Sr2CoMoO6 (space group C2/m), (20-1) surface, from the bulk band edges / ML-r²SCAN+U / EA: 2.8 eV